Estimates, from a fitted model

# ML-estimated energy gap [electron volts]; ML-estimated high-frequency dielectric constant; ML-estimated highest optical mode frequency [cm⁻¹]; ML-estimated bulk modulus [GPa]
Cu2GeSe2.79S0.21, 0.98 11.8 330 65
NiI2N6, 2.31 4.40 1598 19.4
CdInSbS (space group No. 160), 0.76 9.1 273 52
Li2CaSnS4, 2.99 4.79 406 38.8
Sb0.8Li0.2Zn, 0.37 16.6 242 46.7
Cs2CuSe2, 1.93 4.22 258 16.4
K2SiTe3, 1.79 5.0 415 14.3
Zn2BiAsO6, 3.04 3.88 868 80
ScNbPb2S6, 1.16 9.5 403 47.1
Te3As2S8, 1.62 8.4 398 17.6
Li0.98K0.02NbO3, 3.88 5.0 854 122
Eu4Fe2Se4O17, 2.53 4.12 821 73
Rb3.88Cs0.12Mg3H10, 4.58 3.11 1205 23.4
Y1.8La0.2S3, 2.52 6.4 350 78
Zn2.7Mg0.3Sc2O6 (space group No. 9), 4.25 3.75 665 154
SmGaO3, 4.94 4.16 684 185